Surrogate-model predictions for real and hypothetical materials (not calculations).

ML-r²SCAN predicts that HGaO2 (space group Pna21) has a maximum harvesting FOM (e_31,f)²/(ε_0ε_r) of 6.00 GPa. ML-r²SCAN gives Mg4P6N12S (space group I-43m) a maximum harvesting FOM (e_31,f)²/(ε_0ε_r) of 1.46 GPa. ML-r2SCAN+rVV10 and r2SCAN predicts that TiGeBi2Te4Se7 (space group P21) has a maximum harvesting FOM (e_31,f)²/(ε_0ε_r) of 0.55 GPa. ML-r²SCAN gives Ca2Si3Ag2S9 (space group I-42m) a maximum harvesting FOM (e_31,f)²/(ε_0ε_r) of 3.65 GPa. ML-r²SCAN gives Li2B2TeO3 (space group C2) a maximum harvesting FOM (e_31,f)²/(ε_0ε_r) of 2.78 GPa. ML-r2SCAN+U and HSE06 gives V2MoSiO6 (space group P1) a maximum harvesting FOM (e_31,f)²/(ε_0ε_r) of 8.60 GPa. ML-r²SCAN predicts that BaSrMgMoO6 (space group F-43m) has a maximum harvesting FOM (e_31,f)²/(ε_0ε_r) of 1.53 GPa. ML-r²SCAN predicts that strontium zinc oxysulfide (space group Cmc21) has a maximum harvesting FOM (e_31,f)²/(ε_0ε_r) of 3.33 GPa. ML-r2SCAN and HSE06 gives La3BeCrSe7 (space group P63) a maximum harvesting FOM (e_31,f)²/(ε_0ε_r) of 2.54 GPa. ML-r2SCAN+rVV10 and r2SCAN predicts that Si2Ag4Hg2Te3Se3S2 (space group Cm) has a maximum harvesting FOM (e_31,f)²/(ε_0ε_r) of 2.44 GPa. ML-r²SCAN predicts that Ca4AsPO (space group I4mm) has a maximum harvesting FOM (e_31,f)²/(ε_0ε_r) of 0.61 GPa. ML-r²SCAN gives Lu2B2Se3S (space group C2) a maximum harvesting FOM (e_31,f)²/(ε_0ε_r) of 1.37 GPa. ML-r2SCAN+rVV10 and r2SCAN predicts that K6CaHg4Se4 (space group P-43m) has a maximum harvesting FOM (e_31,f)²/(ε_0ε_r) of 0.10 GPa. ML-r²SCAN gives BePtTeO6 (space group P312) a maximum harvesting FOM (e_31,f)²/(ε_0ε_r) of 0.62 GPa. ML-r²SCAN predicts that HgGa4As4Se (space group R3m) has a maximum harvesting FOM (e_31,f)²/(ε_0ε_r) of 0.33 GPa. ML-r²SCAN gives Y6Al2SiTe14 (space group P3) a maximum harvesting FOM (e_31,f)²/(ε_0ε_r) of 5.85 GPa.